Estimates, from a fitted model

# ML-estimated Vickers hardness [HV]; ML-estimated thermal conductivity κ [W/mK]; ML-estimated volume per atom [Å³/atom]
Ho2Te3O9: 422, 1.46, 14.76
Ba3PdI8: 91, 0.63, 41.3
Cu1.1Bi0.97Ni0.0028Pt0.83Pd0.1372S2.96 (P212121): 157, 1.16, 20.2
Pb0.95Fe0.46Nb1.54Ti0.05Ta0.01O6: 529, 1.46, 13.02
Si0.49Sb0.51: 137, 14.9, 27.1
Y0.6Yb0.4H1.88: 419, 28.9, 11.82
Cs7PO6: 161, 0.63, 26.7
Mo4H2C3BrCl2: 523, 7.3, 15.08
EuZr6: 179, 11.4, 24.8
Ta3FeSe6: 466, 2.03, 19.79
HfBTa: 1643, 39.7, 14.59
GeZr3: 845, 9.5, 20.8
FeGaCu2: 307, 32.4, 12.51
MgB1.97C0.03: 1742, 99, 9.60
AlBNb: 1184, 39.2, 12.51
Ti0.98As0.02Ni: 446, 13.6, 13.68
Pt0.9Au0.1: 131, 57, 15.15
K4Y2O5: 264, 2.26, 18.95
Er2Cd2O7: 652, 3.11, 13.33
TaZrMoW: 582, 44.4, 17.91
Ti0.2Nb0.8C: 2953, 43.9, 10.87
In0.94Al0.06B2: 946, 52, 11.29
MgAg2Se2: 82, 0.53, 21.3
FeRh2S4: 350, 4.84, 17.10